Values estimated by a neural network for known or invented materials (not first-principles results).

## orthorhombic CdIrTe (Aea2)
ML-r2SCAN results
remark: without LO-TO splitting
highest Γ-point phonon frequency: 201 cm-1

## NaAgS3 (P-1)
ML-r2SCAN results
formation energy per atom: -0.41 eV per atom

## MgO/TiO₂-doped Ta₂O₅ glass (14.4 mol% MgO and 5.4 mol% TiO₂)
ML-r²SCAN+rVV10 results
remark: a learned potential made the glass
formation energy per atom: -3.04 eV per atom

## orthorhombic Y₃Ge₂Al₉ (Immm)
ML-r2SCAN results
free-carrier plasma frequency: 4.38 eV

## NdAl3O6 (R3m), temperature: 300
ML-r2SCAN results
isotope-pure κph at T = 300 K, averaged over directions (BTE, r2SCAN): 6.5 W m-1 K-1

## K(110) on YVO4(100) (zircon structure)
ML-r²SCAN+rVV10 with HSE06 band edges results
Schottky barrier to the conduction band: 0.07 eV

## orthorhombic FrCuBr₃ (C222₁), (1 0 1) face, from the bulk band edges
ML-r²SCAN+rVV10 results
VBM depth below vacuum: 6.13 eV

## zinc metasilicate (010) [C2/c]/hafnium oxide (001) [P4₂/nmc] heterojunction
ML-r²SCAN+rVV10 with HSE06 band edges results
valence band lineup (ZnSiO₃ measured from HfO₂): 0.00 eV

## potassium metaantimonate/silver tantalate interface, (001) orientation, at the in-plane lattice constant of K₀.₅Ag₀.₅TaO₃
an ML model of a dielectric-dependent hybrid + spin-orbit coupling results
remark: this method failed a lab check
valence band lineup (KSbO₃ measured from AgTaO₃): -0.83 eV

## monoclinic Rb₂MgCl₄ (P2)
ML-r2SCAN results
electronic part of the relative permittivity at the r²SCAN level: 2.43

## orthorhombic CuGa₂Zn₆ (Immm)
ML-r2SCAN results
free-carrier plasma frequency: 7.59 eV

## tetragonal FeSn₂Se₂Cl₂ (P4̄m2)
ML-r2SCAN results
average electron effective mass: 0.74 m₀

## AgBi2PN4 (Pmn21), (021) surface
ML-RPBE results
C adsorption energy (RPBE): 3.54 eV

## tantalum carbide/germanium (100) metal-semiconductor junction
ML-r²SCAN with HSE06 band edges results
remark: this method failed a lab check
Schottky barrier to the conduction band: 0.60 eV

## orthorhombic K₂PtIBr₃ (Amm2)
ML-r²SCAN+rVV10 results
hole mass: 2.81 m₀

## vigezzite (CaNb₂O₆), nitrogen at the oxygen position
ML-HSE06 results
remark: further charges may be stable
E(0/−) - E_VBM: 2.00 eV

## orthorhombic Ti₃Mn₄Ge₄ (Immm)
ML-r2SCAN results
average linear thermal expansivity at T = 300 K: 12.6 ppm/°C

## Hf2ZrO6 (P42/mnm), (110) surface
ML-r2SCAN results
VBM depth below vacuum: 7.48 eV

## orthorhombic La₂Y₆Al₂Ga₃Rh₂ (Pmmm)
ML-PBEsol results
bulk elastic modulus: 68 GPa

## monoclinic Nb₂MoTe₄ (Cm)
ML-r2SCAN results
electrical resistivity at 300 K: 162 μΩ·cm

## titanium monosilicide (001) [Pnma]/barium hexafluorogermanate (112̄0) [R3̄m] interface
ML-r²SCAN+rVV10 with HSE06 band edges results
remark: this method failed a lab check
Schottky barrier to the conduction band: 1.30 eV

## SiO₂-Ta₂O₅ glass (28.2 mol% Ta₂O₅, balance SiO₂)
ML-HSE06 results
remark: a learned potential made the glass
estimated energy gap including band tails: 5.14 eV

## hexagonal ScZr₂ (P6₃/mmc)
ML-r2SCAN results
remark: without LO-TO splitting
highest Γ-point phonon frequency: 208 cm-1

## MnSc2S4 (Fd-3m), (111) surface
ML-RPBE results
RPBE-calculated adsorption energy E_ads for OH: -0.59 eV

## non-crystalline Fe₅₉P₂₂Ti₁₃Cr₆
ML-r2SCAN results
remark: a learned potential made the glass
mass density (ρ): 6.51 g/cc

## tetragonal Sr₄GeTe₅ (I4)
ML-HSE06 results
ion-clamped dielectric constant: 6.72

## Cu₃Au (111)–MoN-terminated molybdenum mononitride (112̄0) (δ-MoN structure) interface
ML-r²SCAN+rVV10 results
remark: this method failed a lab check
work of separation: 2.73 J/m²

## Fm-3m CaS(100) on R-3m Sb2S3(0001)
ML-r²SCAN+rVV10 results
remark: this method failed a lab check
work of separation: 0.32 J/m²

## Se₃₉As₂₈In₁₇Sb₁₆ glass
ML-r²SCAN with HSE06's shift results
remark: a learned potential made the glass; this method failed a lab check
estimated Tauc optical gap: 0.84 eV

## neodymium oxytelluride (103) [I4/mmm] with a cadmium (0001) [P6₃/mmc] overlayer
ML-r²SCAN+rVV10 results
remark: this method failed a lab check
work of separation: 0.71 J/m²

## rhombohedral In₇GaBiB₇O₂₄ (R3̄c)
ML-r²SCAN+U results
ion-clamped dielectric constant: 3.71

## amorphous In14Sn55S19Te12
ML-r2SCAN results
remark: a learned potential made the glass
ε(0): 33.6